The room-temperature ML-estimated forbidden gap of Tl<sub>4</sub>YbTe<sub>3</sub> comes to 0.47 electron volts.
Cs<sub>3</sub>Sb<sub>7</sub>Se<sub>9</sub>S<sub>3</sub>'s ML-estimated total thermal conductivity is 0.432 W/mK.
Moreover, TiLa has an ML-estimated enthalpy of formation of 0.00 eV atom⁻¹.
Room-temperature ML-estimated band gap of P<sub>0.05</sub>As<sub>0.95</sub>Cl<sub>5</sub>: 3.24 eV